ML-estimated elastic constant C33 (MoC): 1106 GPa